| Formula | Space group | System | Functional | Remark | Transition level ε(1+/0) measured from the VBM [eV] |
|---|---|---|---|---|---|
| Sr2CaMoO6 | P21/c | La on Ca's site | ML-r2SCAN with HSE06 band edges | further charges may be stable | 3.3 |
| Ba3Al3As5 | R-3c | Se on As's site | ML-r2SCAN+rVV10 with HSE06 band edges | further charges may be stable | 1.9 |
| trigonal NiO₂ (nickel(IV) oxide) | #164 | manganese substitutional on nickel | ML-HSE06 hybrid DFT | further charges may be stable | 0.7 |
| tetragonal LaBCu₂O₂Se₂ | #99 | titanium substitutional on lanthanum | ML-DD-RSH-CAM | further charges may be stable | 0.6 |